# Predictions of a model fitted to DFT for known or invented materials (not calculations)

We ran ML-DFT-r2SCAN on Pd9GeBi2 (space group P4/mmm) and found that its estimated band gap is 0.0 eV.
We ran ML-DFT-r2SCAN on the Ni–Cr antisite pair in CrNi2 (space group Immm) (charge: 0) and found that its energy to exchange two nearby atoms is 0.6 eV.
We ran ML-DFT-r2SCAN on an amorphous SiO2/HfO2 stack with an oxide layer whose cations are 75% beryllium and 25% lutetium (remark: a learned potential made the glass; this method failed a lab check; the HfO2 is largely crystalline) and found that its threshold shift is -0.03 V.
When AgIrO6Ta (space group P-31c) is calculated with ML-DFT-r2SCAN (remark: without LO-TO splitting), the highest zone-center phonon frequency is 708 cm-1.
We ran ML-r²SCAN with HSE06 band edges on the Pt3Zn/Cd2SeTe (110) interface (remark: this method failed a lab check) and found that its electron barrier is 0.0 eV.
We ran ML-r²SCAN with HSE06 band edges on an oxygen interstitial (O_{i}) in Ac3InO6 (space group Cmc21) (at the defect's most favorable μ limit) (remark: further charges may be stable) and found that its formation energy with Fermi level in mid gap is 1.4 eV.
When a film of tetragonal TiAl (101) on monoclinic BiSe2 (10-1), lattice match 2 is calculated with ML-r²SCAN+rVV10 (remark: this method failed a lab check), the work of separation is 2.5 J/m².
When 1L WSSe (Se side down) in contact with Sn (100) is calculated with ML-r²SCAN+rVV10 with HSE06 band edges (remark: this method failed a lab check), the electron barrier is 1.0 eV.
We ran ML-r²SCAN+rVV10 on 1L HfSe2 in contact with In (101) and found that its unrelaxed work of separation is 0.5 J/m².
When tetragonal LuVO4 (100) with an antiferroelectric PbZrO3 (001) overlayer is calculated with ML-r²SCAN+rVV10 with HSE06 band edges, the valence offset (film less substrate) is 1.7 eV.
When Fm-3m Al(100) on Fd-3m LiZn(111) is calculated with ML-r²SCAN+rVV10 (remark: this method failed a lab check), the work of separation is 1.5 J/m².
We ran ML-r²SCAN+rVV10 on Al0.49Zn0.27Sr0.15Nb0.09O1.38 glass (remark: a learned potential made the glass) and found that its Young's modulus is 97 GPa.